Surrogate-model predictions

alpha-Al₂O₃ (R3̄c), phosphorus at the aluminum position complexed with a fluorine interstitial defect; ML-predicted HSE06; binding energy (positive if they attract) (P_Al(-4) + F_i(-1) → P_Al–F_i(-5)) -0.57 eV
monoclinic HfO₂ (P2₁/c), scandium at the hafnium position complexed with tantalum at the hafnium position; surrogate HSE06; binding energy (positive if they attract) (Fermi level at the conduction band's bottom) -0.15 eV